# Machine-learning estimates for known or invented materials

ML-r²SCAN+rVV10 run on ErLiTe2 in P-421m finished: average LTC at room temperature excluding isotope scattering, from r2SCAN Boltzmann transport calculations = 2.34 W/mK
ML-r²SCAN run on monoclinic Co3Si2V in C2/m finished: bulk modulus = 225 GPa